Estimated by a model fitted to DFT

When the vanadium monoboride (010)/cubic germanium telluride (111) interface is calculated with surrogate r²SCAN+rVV10 (remark: this method failed a lab check: work of separation), the ideal work of separation (W_sep) is 2.8 J/m^2.
We ran surrogate r²SCAN+rVV10 on the Zr3O(10-11)/zinc germanium arsenide (100) interface (remark: this method failed a lab check: work of separation) and found that its ideal work of separation (W_sep) is 2.7 J/m^2.
We ran surrogate r²SCAN+rVV10 on the Ba2NF(0001)/BaCu2Se2(100) interface and found that its ideal work of separation (W_sep) is 0.8 J/m^2.
When P63/mmc PtSn(10-11) on Fm-3m Pd(110) is calculated with surrogate r²SCAN+rVV10, the ideal work of separation (W_sep) is 3.4 J/m^2.
When F-43m ZnSe(111)B on Fm-3m Na2S(111) is calculated with surrogate r²SCAN+rVV10, the ideal work of separation (W_sep) is 0.9 J/m^2.
When the mercuric fluoride (110)/InGaN2(100) [wurtzite (11-20)] interface is calculated with surrogate r²SCAN+rVV10, the ideal work of separation (W_sep) is 1.8 J/m^2.
We ran surrogate r²SCAN+rVV10 on P-1 Ca2V2O7(001) on Fm-3m K2S(111) and found that its ideal work of separation (W_sep) is 0.5 J/m^2.
We ran surrogate r²SCAN+rVV10 on the YPd3(100)/copper(I) bromide (110) interface (remark: this method failed a lab check: work of separation) and found that its ideal work of separation (W_sep) is 1.5 J/m^2.
When the copper gallium sulfide (101)/strontium titanate (110) interface is calculated with surrogate r²SCAN+rVV10, the ideal work of separation (W_sep) is 0.6 J/m^2.
We ran surrogate r²SCAN+rVV10 on the niobium pentoxide (100)/aluminum fluoride (0001) interface and found that its ideal work of separation (W_sep) is 1.2 J/m^2.
We ran surrogate r²SCAN+rVV10 on the tin(101)/SrSn(001) interface and found that its ideal work of separation (W_sep) is 1.2 J/m^2.
We ran surrogate r²SCAN+rVV10 on the VFeSb(100)/cubic carbon(100) interface and found that its ideal work of separation (W_sep) is 3.8 J/m^2.
When the ThNi2(10-11)/NbRh3(100) interface is calculated with surrogate r²SCAN+rVV10, the ideal work of separation (W_sep) is 4.1 J/m^2.
When I4/mmm Pt2Si(100) on Pa-3 RuSe2(100) is calculated with surrogate r²SCAN+rVV10 (remark: this method failed a lab check: work of separation), the ideal work of separation (W_sep) is 1.7 J/m^2.
We ran surrogate r²SCAN+rVV10 on a tantalum(110) coating on rock salt-type tantalum nitride (110) (remark: this method has passed no lab check, and failed one on pairs that react) and found that its separation work is 4.3 J/m^2.
We ran surrogate r²SCAN+rVV10 on the cadmium diphosphide (010)/ferroelectric orthorhombic hafnium oxide (100) interface and found that its ideal work of separation (W_sep) is 0.7 J/m^2.
When the gold(100)/dinickel boride (101) interface is calculated with surrogate r²SCAN+rVV10, the ideal work of separation (W_sep) is 3 J/m^2.
When the platinum(111)/cesium hexachlorostannate (100) interface is calculated with surrogate r²SCAN+rVV10 (remark: this method failed a lab check: work of separation), the ideal work of separation (W_sep) is 0.3 J/m^2.
We ran surrogate r²SCAN+rVV10 on P-6m2 NbN(10-11) on P4/mmm TiAl(101) and found that its ideal work of separation (W_sep) is 3.5 J/m^2.
We ran surrogate r²SCAN+rVV10 on the Ta3B2(110)/Nb3B2(110) interface and found that its ideal work of separation (W_sep) is 7.7 J/m^2.
We ran surrogate r²SCAN+rVV10 on P63/mmc Tc(10-10) on P-6m2 TaN(10-10) and found that its ideal work of separation (W_sep) is 3.1 J/m^2.
When the niobium phosphide (001)/magnesium fluoride (100) interface is calculated with surrogate r²SCAN+rVV10 (remark: this method failed a lab check: work of separation), the ideal work of separation (W_sep) is 0.9 J/m^2.
When P63/mmc Dy(10-11) on P63/mmc Sr(0001) is calculated with surrogate r²SCAN+rVV10, the ideal work of separation (W_sep) is 1.2 J/m^2.
We ran surrogate r²SCAN+rVV10 on the Co2Al9(001)/BaNb4O6(001) interface and found that its ideal work of separation (W_sep) is 2.4 J/m^2.
When the NaHoS2(10-11)/RbYS2(11-20) interface is calculated with surrogate r²SCAN+rVV10, the ideal work of separation (W_sep) is 0.8 J/m^2.
When the zirconium triselenide (001)/t-ZrO2(001) interface is calculated with surrogate r²SCAN+rVV10, the ideal work of separation (W_sep) is 0.3 J/m^2.
When the LuPd(111)/rhenium(0001) interface is calculated with surrogate r²SCAN+rVV10, the ideal work of separation (W_sep) is 3.3 J/m^2.
We ran surrogate r²SCAN+rVV10 on the body-centered cubic tungsten(110)/titanium disilicide (001) (Fddd) interface and found that its ideal work of separation (W_sep) is 4.8 J/m^2.
When P63/mmc Cd(10-10) on P4mm BaTiO3(110) is calculated with surrogate r²SCAN+rVV10 (remark: this method failed a lab check: work of separation), the ideal work of separation (W_sep) is 0.7 J/m^2.
We ran surrogate r²SCAN+rVV10 on the gallium fluoride (11-20)/SrMg2As2(10-11) interface and found that its ideal work of separation (W_sep) is 1 J/m^2.
When P3121 BaZnO2(01-12) on Fm-3m SrF2(110) is calculated with surrogate r²SCAN+rVV10, the ideal work of separation (W_sep) is 1 J/m^2.
We ran surrogate r²SCAN+rVV10 on Pm-3m LaPd3(100) on Im-3m Nb(100) and found that its ideal work of separation (W_sep) is 4.4 J/m^2.